# A fitted model's guesses

When the MgZnO (12.5% Mg)/MgZnO (37.5% Mg) interface on a (10−10) Al0.5625Ga0.4375N substrate is calculated with ML-HSE06 + spin-orbit coupling (remark: this method failed a lab check), the band offset CBM(Mg0.375Zn0.625O) − CBM(Mg0.125Zn0.875O) is 0.3 eV. We ran ML-HSE06 + spin-orbit coupling on GaAs0.875Sb0.125/GaP on InAs(001) (remark: this method failed a lab check) and found that its band offset CBM(GaP) − CBM(GaAs0.875Sb0.125) is 0.2 eV. When the MgS/ZnSSe (50% Se) interface on a (001) ZnS substrate is calculated with ML-HSE06 + spin-orbit coupling (remark: this method failed a lab check), the band offset CBM(ZnS0.5Se0.5) − CBM(MgS) is -0.2 eV. We ran ML-HSE06 + spin-orbit coupling on the In0.0625Al0.9375As0.625Sb0.375/InAlAs (68.75% In) interface on a (001) GaAs substrate (remark: this method failed a lab check) and found that its band offset CBM(In0.6875Al0.3125As) − CBM(In0.0625Al0.9375As0.625Sb0.375) is -0.3 eV. We ran ML-HSE06 + spin-orbit coupling on the Al0.75Ga0.25As0.8125P0.1875/InAlP (25% In) interface on a (001) In0.125Al0.875As substrate (remark: this method failed a lab check) and found that its band offset CBM(In0.25Al0.75P) − CBM(Al0.75Ga0.25As0.8125P0.1875) is -0.2 eV. We ran ML-HSE06 + spin-orbit coupling on the Hg0.5Mg0.5S0.5625Se0.4375/In0.6875Al0.3125As0.625P0.375 interface on a (110) Ge substrate (remark: this method failed a lab check) and found that its band offset CBM(In0.6875Al0.3125As0.625P0.375) − CBM(Hg0.5Mg0.5S0.5625Se0.4375) is 0.6 eV. We ran ML-HSE06 + spin-orbit coupling on the InGaAs (37.5% In)/In0.0625Al0.25Ga0.6875As interface on a (110) GaAs substrate (remark: this method failed a lab check) and found that its band offset CBM(In0.0625Al0.25Ga0.6875As) − CBM(In0.375Ga0.625As) is 0.4 eV. We ran ML-HSE06 + spin-orbit coupling on the ZnSTe (50% Te)/GaAsSb (37.5% Sb) interface on a (001) GaSb substrate (remark: this method failed a lab check) and found that its band offset CBM(GaAs0.625Sb0.375) − CBM(ZnS0.5Te0.5) is -0.6 eV. We ran ML-HSE06 + spin-orbit coupling on the AlGaAs (37.5% Al)/GaAsP (87.5% P) interface on a (001) ZnTe substrate (remark: this method failed a lab check) and found that its band offset CBM(GaAs0.125P0.875) − CBM(Al0.375Ga0.625As) is -0.2 eV. When GaP/Al0.125Ga0.875As0.5P0.5 on GaAs(110) is calculated with ML-HSE06 + spin-orbit coupling (remark: this method failed a lab check), the band offset CBM(Al0.125Ga0.875As0.5P0.5) − CBM(GaP) is 0.1 eV. When Cd0.9375Mg0.0625S0.5Se0.5/Hg0.25Mg0.75S0.625Te0.375 on MgSe0.8125Te0.1875(001) is calculated with ML-HSE06 + spin-orbit coupling (remark: this method failed a lab check), the band offset CBM(Hg0.25Mg0.75S0.625Te0.375) − CBM(Cd0.9375Mg0.0625S0.5Se0.5) is 0.4 eV. When the AlAsP (18.75% P)/Zn0.875Mg0.125S0.1875Se0.8125 interface on a (001) GaAs substrate is calculated with ML-HSE06 + spin-orbit coupling (remark: this method failed a lab check), the band offset CBM(Zn0.875Mg0.125S0.1875Se0.8125) − CBM(AlAs0.8125P0.1875) is 0.0 eV. We ran ML-HSE06 + spin-orbit coupling on the AlGaN (43.75% Al)/InAlN (31.25% In) interface on a (0001) Al0.1875Ga0.8125N substrate (remark: this method failed a lab check) and found that its band offset CBM(In0.3125Al0.6875N) − CBM(Al0.4375Ga0.5625N) is -0.8 eV. We ran ML-HSE06 + spin-orbit coupling on GaAs0.5625P0.4375/AlAs0.125P0.875 on GaAs(001) (remark: this method failed a lab check) and found that its band offset CBM(AlAs0.125P0.875) − CBM(GaAs0.5625P0.4375) is -0.5 eV. When the InAs/Al0.3125Ga0.6875As0.125Sb0.875 interface on a (001) GaSb substrate is calculated with ML-HSE06 + spin-orbit coupling (remark: this method failed a lab check), the band offset CBM(Al0.3125Ga0.6875As0.125Sb0.875) − CBM(InAs) is 1.0 eV. We ran ML-HSE06 + spin-orbit coupling on the In0.3125Ga0.6875As0.3125Sb0.6875/In0.6875Ga0.3125As0.5625Sb0.4375 interface on a (110) In0.375Al0.625Sb substrate (remark: this method failed a lab check) and found that its band offset CBM(In0.6875Ga0.3125As0.5625Sb0.4375) − CBM(In0.3125Ga0.6875As0.3125Sb0.6875) is -0.2 eV.